Neural-network predictions:

When a (01-12)-oriented surface of trigonal CSb$_7$ (P-3m1, trigonal) is calculated with ML-PBEsol, the work function is 4.3 eV.